Surrogate-model predictions

Formula	Symmetry	System	Theory	Result
monoclinic HfO2	-	sodium on the hafnium site adjacent to nitrogen on the oxygen site (NaHf–NO)	estimated DFT-HSE06	binding energy E_b (N_{O}^{3+} + Na_{Hf}^{-} -> (N_{O}-Na_{Hf})^{2+}, positive = bound) 3.55 eV
wurtzite GaN	-	nitrogen monovacancy adjacent to sulfur on the nitrogen site (VN–SN)	ML-predicted DFT-HSE06	binding energy E_b (S_{N}^{+} + V_{N}^{0} -> (S_{N}-V_{N})^{+}, positive = bound) 0.42 eV
cubic SZn	-	fluorine on the sulfur site adjacent to cadmium on the zinc site (FS–CdZn)	ML-DFT-HSE06	binding energy E_b (Cd_{Zn}^{0} + F_{S}^{-} -> (Cd_{Zn}-F_{S})^{-}, positive = bound) 0.68 eV
zincblende SeZn	F-43m	interstitial nitrogen atom adjacent to phosphorus on the selenium site (N_{i}–P_{Se})	ML-DFT-HSE06	binding energy E_b (P_{Se}^{+} + N_{i}^{+} -> (P_{Se}-N_{i})^{2+}, positive = bound) 1.61 eV